Output of a DFT surrogate (not calculations).

Dilute-limit Br incorporation in C (P63/mmc, hexagonal) was studied in ML-r2SCAN+rVV10, where its solution energy referenced to the solute's elemental chemical potential equals 6.7 eV.
Dilute-limit Ag incorporation in Mn (P4132, cubic) was studied in ML-DFT (r2SCAN), where its solution energy referenced to the solute's elemental chemical potential equals 0.5 eV.
Within ML-DFT (r2SCAN), dilute-limit Au incorporation in body-centered cubic V is found to have a solution energy referenced to the solute's elemental chemical potential of -0.6 eV.
Dilute-limit Pt incorporation in Sb (R-3m, rhombohedral) was studied in ML-r2SCAN+rVV10, where its solution energy referenced to the solute's elemental chemical potential equals 0.1 eV.
Dilute-limit Mg incorporation in Cu (Fm-3m, cubic) was studied in ML-DFT (r2SCAN), where its solution energy referenced to the solute's elemental chemical potential equals 0.1 eV.
Dilute-limit Ni incorporation in bcc W was studied in ML-DFT (r2SCAN), where its solution energy referenced to the solute's elemental chemical potential equals 1.3 eV.
Within ML-DFT (r2SCAN), a dilute Al solute in Pt (Fm-3m) is found to have a solution energy referenced to the solute's elemental chemical potential of -3.0 eV.
Within ML-DFT (r2SCAN), dilute-limit Rh incorporation in Al (I41/amd, tetragonal) is found to have a solution energy referenced to the solute's elemental chemical potential of -2.3 eV.
A dilute Zn solute in Hf (P63/mmc) was studied in ML-DFT (r2SCAN), where its solution energy referenced to the solute's elemental chemical potential equals 0.0 eV.
Within ML-DFT (r2SCAN), a dilute Ti solute in Ag (Fm-3m) is found to have a solution energy referenced to the solute's elemental chemical potential of 0.6 eV.